Estimates, from a fitted model

For each compound: ML-estimated atomic volume [Å³ per atom]; ML-estimated energy of formation [eV per atom]; ML-estimated room-temperature thermal conductivity [W m⁻¹ K⁻¹]
K2Sb7: 35.3, -0.22, 1.2
YbCu3Ni4O12: 9.36, -1.20, 5.6
SrGa (P4/mmm, tetragonal): 31.1, -0.45, 12
CuRh<sub>0.99</sub>Mn<sub>0.01</sub>O<sub>2</sub>: 11.68, -0.83, 11
Na<sub>2</sub>Si<sub>4</sub>O<sub>9</sub>: 10.73, -2.97, 4.4
KN<sub>8</sub>: 14.74, 0.31, 2.4
KRb(CN)<sub>2</sub> (P-31c, trigonal): 24.5, -0.34, 1.3
Cs<sub>2</sub>SiH<sub>6</sub>SeO<sub>10</sub>: 13.90, -1.54, 0.8